These calculated values have been blurred a little, so none is exact

approximate DFT-HSE06 run on monoclinic HfO₂, Ba_Hf-La_Hf (remark: the host may rearrange around Ba_Hf–La_Hf(-1); the host may rearrange around Ba_Hf(0)) finished: E_b (Ba_Hf (q = 0) + La_Hf (q = -1) ⇌ (Ba_Hf–La_Hf) (q = -1), isolated defects minus complex) = -0.39 eV
approximate DFT-HSE06 run on GaN, Be_Ga-S_N finished: E_b (Fermi energy at the valence band edge, isolated defects minus complex) = 1.25 eV
approximate DFT-HSE06 run on zinc-blende Si₀.₅Ge₀.₅, P_Ge-P_Si, ordered alloy phase (remark: P_Ge–P_Si(+2) can rearrange into a lower defect; P_Ge–P_Si can rearrange into a lower defect; P_Si(+1) can rearrange into a lower defect) finished: E_b (P_Ge (q = +1) + P_Si (q = +1) ⇌ (P_Ge–P_Si) (q = +2), isolated defects minus complex) = -0.28 eV
approximate DFT-HSE06 run on beta-Si₃N₄, P_Si-Hᵢ finished: E_b (P_Si (q = -1) + Hᵢ (q = -1) ⇌ (P_Si–Hᵢ) (q = -2), isolated defects minus complex) = 0.75 eV
approximate DFT-HSE06 run on β-Ga2O3 in C2/m, C on O's site next to Zn on Ga's site finished: E_b (C_O (q = +4) + Zn_Ga (q = -1) ⇌ (C_O–Zn_Ga) (q = +3), isolated defects minus complex) = 2.25 eV
approximate DFT-HSE06 run on baddeleyite (ZrO₂), Nb_Zr-Si_Zr (remark: some electrons of Nb_Zr–Si_Zr(-2) may be the host's own) finished: E_b (Nb_Zr (q = -1) + Si_Zr (q = -1) ⇌ (Nb_Zr–Si_Zr) (q = -2), isolated defects minus complex) = -0.15 eV
approximate DFT-HSE06 run on θ-Al₂O₃, Ga_Al-v_O (remark: Ga_Al–v_O(+2) has rearranged away from the named sites) finished: E_b (Fermi energy at the valence band edge, isolated defects minus complex) = -0.39 eV
approximate DFT-HSE06 run on InGaZnO4 in P2/m, Sn on In's site next to a vacancy of In, an ordered alloy finished: E_b (Fermi energy at mid-gap, isolated defects minus complex) = 1.37 eV
approximate DFT-HSE06 run on 4H-SiC in P6₃mc, Si_C-v_C (remark: Si_C–v_C can rearrange into a lower defect) finished: E_b (neutral pair from neutral constituents, isolated defects minus complex) = 1.34 eV
approximate DFT-HSE06 run on wurtzite AlN in P63mc, vacancy of N next to interstitial H (remark: the atom fills the vacancy) finished: E_b (Fermi energy at the valence band edge, isolated defects minus complex) = -0.21 eV
approximate DFT-HSE06 run on tetragonal SrTiO₃ in I4/mcm, Mg_Ti-Mg_Ti (remark: sensitive to the host's soft mode; the perfect host can distort, which the reference lacks) finished: E_b (Mg_Ti (q = -2) + Mg_Ti (q = -2) ⇌ (Mg_Ti–Mg_Ti) (q = -4), isolated defects minus complex) = -0.82 eV
approximate DFT-HSE06 run on Si, Ge_Si-Cᵢ finished: E_b (neutral pair from neutral constituents, isolated defects minus complex) = -0.26 eV
approximate DFT-HSE06 run on hexagonal La2O3 in P-3m1, interstitial H next to interstitial O finished: E_b (Fermi energy at mid-gap, isolated defects minus complex) = 0.76 eV
approximate DFT-HSE06 run on rutile SnO₂, v_O-v_Sn (remark: v_O–v_Sn(+2) can rearrange into a lower defect; the host may rearrange around v_O–v_Sn(+2); a lower state of v_O–v_Sn(+2) may be missing; v_O–v_Sn can rearrange into a lower defect; v_Sn(0) can rearrange into a lower defect; the host may rearrange around v_Sn(0); v_Sn can rearrange into a lower defect) finished: E_b (v_O (q = +2) + v_Sn (q = 0) ⇌ (v_O–v_Sn) (q = +2), isolated defects minus complex) = 2.65 eV
approximate DFT-HSE06 run on InP, Si_In-v_In (remark: Si_In–v_In can rearrange into a lower defect; v_In can rearrange into a lower defect) finished: E_b (Fermi energy at mid-gap, isolated defects minus complex) = 1.01 eV
approximate DFT-HSE06 run on cubic Y₂O₃ in Ia-3, F_O-N_O finished: E_b (F_O (q = +1) + N_O (q = 0) ⇌ (F_O–N_O) (q = +1), isolated defects minus complex) = -0.68 eV
approximate DFT-HSE06 run on anatase TiO₂, Al_Ti-Nb_Ti (remark: the host may rearrange around Al_Ti–Nb_Ti(+2); the host may rearrange around Al_Ti(+1)) finished: E_b (Al_Ti (q = +1) + Nb_Ti (q = +1) ⇌ (Al_Ti–Nb_Ti) (q = +2), isolated defects minus complex) = -0.1 eV
approximate DFT-HSE06 run on GaAs, As_Ga-v_Ga (remark: As_Ga–v_Ga(+1) can rearrange into a lower defect; As_Ga–v_Ga can rearrange into a lower defect; v_Ga can rearrange into a lower defect) finished: E_b (As_Ga (q = +2) + v_Ga (q = -1) ⇌ (As_Ga–v_Ga) (q = +1), isolated defects minus complex) = 0.63 eV
approximate DFT-HSE06 run on ZnTe in F-43m, vacancy of Te next to a vacancy of Zn (remark: v_Te can rearrange into a lower defect) finished: E_b (Fermi energy at the conduction band edge, isolated defects minus complex) = 0.75 eV
approximate DFT-HSE06 run on GaSb, Ga_Sb-v_Sb (remark: Ga_Sb–v_Sb can rearrange into a lower defect; v_Sb can rearrange into a lower defect) finished: E_b (Ga_Sb (q = -2) + v_Sb (q = +1) ⇌ (Ga_Sb–v_Sb) (q = -1), isolated defects minus complex) = 0.31 eV
approximate DFT-HSE06 run on cubic Cu₂O in Pn-3m, Zn_Cu-Hᵢ finished: E_b (Zn_Cu (q = +1) + Hᵢ (q = +1) ⇌ (Zn_Cu–Hᵢ) (q = +2), isolated defects minus complex) = -0.02 eV
approximate DFT-HSE06 run on sinoite (Si₂N₂O), B_Si-v_N (remark: B_Si–v_N can rearrange into a lower defect; v_N can rearrange into a lower defect) finished: E_b (B_Si (q = -1) + v_N (q = -1) ⇌ (B_Si–v_N) (q = -2), isolated defects minus complex) = -0.94 eV
approximate DFT-HSE06 run on zircon (ZrSiO₄), F_O-v_Zr (remark: the host may rearrange around F_O–v_Zr(+2); a lower state of F_O–v_Zr(+2) may be missing; the host may rearrange around v_Zr(+1); a lower state of v_Zr(+1) may be missing) finished: E_b (Fermi energy at the valence band edge, isolated defects minus complex) = 1 eV
approximate DFT-HSE06 run on alpha-quartz SiO₂, Oᵢ-Oᵢ finished: E_b (neutral pair from neutral constituents, isolated defects minus complex) = 2.2 eV